Sn2Pt6AlGe [C2/m, No. 12] / ML-DFT-r2SCAN / unscreened Drude plasma frequency ħω_p 4.44 eV
Cu2SiS3 [C2/m, No. 12] / ML-r²SCAN shifted to the HSE06 gap / long-wavelength refractive index 2.61
InP1−xSbx (x = 0.5)/InSb heterojunction grown on GaSb(001) / ML-HSE06+SOC / predicted bandgap of InSb 0.133 eV
Fm-3m VH2(111) on Pnma NdScO3(100) / ML-r²SCAN+rVV10 / minimum distance across the interface d_min 1.95 Å
Co3Al2Ti3O12 [Ia-3d, No. 230] / ML-r²SCAN+U / V/N 10.4 Å³ per atom
Mg4ZnTeS4 [Imm2, No. 44] / ML-r²SCAN+rVV10 / density 2.94 g/cm^3
KMnUS3 [Cmcm, No. 63] / ML-DFT-r2SCAN / Pugh ratio (K/G) 1.67
Ni2Ca3Hf2 [Cmmm] / ML-DFT-r2SCAN / total DOS at the Fermi energy 0.68 per eV per atom
Sc8CoIn2 [Immm, No. 71] / ML-DFT-r2SCAN / current spin polarization 17 %
RhAuGa3 [P3m1, No. 156] / ML-DFT-r2SCAN / largest principal value of ωp 6.22 eV
RbAg2VSe4 [Ama2] / ML-r²SCAN+SOC / valence-band spin splitting Δv 0.50 meV
Ag3Al2O4 [R-3m] / ML-DFT-r2SCAN / interband part of Im ε(ω) at a photon energy of 1.25 eV 2.10
HfMg2Sc8CuAu4 [Cmcm, No. 63] / ML-DFT-r2SCAN / elastic constant C44 40.5 GPa
Tl3Sb2YTe6 [C2/m, No. 12] / ML-DFT-HSE06 / predicted energy gap including spin-orbit interaction 0.53 eV
Ca2MnNpO8 [P2/m] / ML-r²SCAN shifted to the HSE06 gap / Δn(589 nm) 0.55
ZnGeF4 [Pmn21], at 300 K / ML-DFT-r2SCAN / heat-capacity-weighted phonon–phonon linewidth in per cent of frequency 6.45